Formula  Space group  Theory  Remark  Result
CsZnBiAs(001)  I4/mmm, tetragonal  ML-r2SCAN+rVV10  -  specific surface energy 0.3 J/m²
Ba0.5Pb0.5Hf0.5Ti0.5O3–lanthanum scandate heterointerface on a (001) Sr0.5Pb0.5Zr0.25Ti0.75O3 substrate  -  an ML model of a dielectric-dependent hybrid + spin-orbit coupling  this method failed a lab check  valence band lineup (Ba0.5Pb0.5Hf0.5Ti0.5O3 measured from LaScO3) 0.6 eV
Zn4GaZr  Pmmm, orthorhombic  ML-DFT-r2SCAN  -  ωp 5.3 eV
Cu9Ag3P8O28(20-1)  C2/m, monoclinic  ML-DFT-r2SCAN  -  specific surface energy 0.4 J/m²
Lu5ScN4  R-3m, rhombohedral  ML-DFT-r2SCAN  -  formation energy per atom -1.6 eV per atom
Fe4TeF6  P4_2/nmc, tetragonal  ML-r2SCAN+U  -  predicted electronic band gap 2.0 eV
P63/mmc NbSe2(0001) on F-43m InAs(110), fit 2  -  ML-r2SCAN+rVV10 with HSE06 band edges  this method failed a lab check  Schottky barrier to the conduction band 0.0 eV
P63/mmc Pt2B(0001) on P-4m2 InAlP2(100) [zincblende (110)]  -  ML-r2SCAN+rVV10 with HSE06 band edges  this method failed a lab check  Schottky barrier to the conduction band 1.1 eV